Surrogate-model predictions

diamond cubic Si in Fd-3m, Te on Si's site next to interstitial Fe
functional: estimated HSE06 hybrid DFT
pairing energy for Te_{Si}⁰ + Feᵢ⁰ ⇌ (Te_{Si}–Feᵢ)⁰ (energy cost of separating the pair): 0.43 eV

aluminum nitride, (Zr_{Al}–Mn_{Al}) defect complex
functional: estimated HSE06 hybrid DFT
pairing energy for Mn_{Al}⁰ + Zr_{Al}⁺ ⇌ (Mn_{Al}–Zr_{Al})⁺ (energy cost of separating the pair): 0.22 eV

bixbyite indium oxide in Ia3̄, No. 206, (Cu_{In}–Ca_{In}) defect complex
functional: surrogate HSE06 hybrid DFT
pairing energy for neutral pair from neutral constituents (energy cost of separating the pair): 0.85 eV

polar orthorhombic hafnium oxide in Pca2₁, No. 29, (Hfᵢ–Te_{O}) defect complex
functional: surrogate HSE06 hybrid DFT
pairing energy for Te_{O}⁴⁺ + Hfᵢ⁴⁺ ⇌ (Te_{O}–Hfᵢ)⁸⁺ (energy cost of separating the pair): -2.1 eV

α-alumina, (Nb_{Al}–C_{O}) defect complex
functional: ML-HSE06 hybrid DFT
pairing energy for C_{O}⁻ + Nb_{Al}⁺ ⇌ (C_{O}–Nb_{Al})⁰ (energy cost of separating the pair): 2.69 eV

monoclinic gallium oxide, (Kᵢ–Mg_{Ga}) defect complex
functional: surrogate HSE06 hybrid DFT
pairing energy for Mg_{Ga}⁻ + Kᵢ⁺ ⇌ (Mg_{Ga}–Kᵢ)⁰ (energy cost of separating the pair): 0.67 eV

α-quartz silica, (Naᵢ–V_{O}) defect complex
functional: ML-predicted HSE06 hybrid DFT
pairing energy for V_{O}⁰ + Naᵢ⁻ ⇌ (V_{O}–Naᵢ)⁻ (energy cost of separating the pair): 0.97 eV

gallium arsenide, (O_{As}–La_{Ga}) defect complex
functional: estimated HSE06 hybrid DFT
pairing energy for Fermi level in the middle of the gap (energy cost of separating the pair): 1.07 eV